Estimates from a network trained on simulations for known or invented materials (not calculations)

ML-r²SCAN shifted to the HSE06 gap run on trigonal francium mercury scandium fluoride FrHgScF6 (P-31c) finished: Abbe number = 58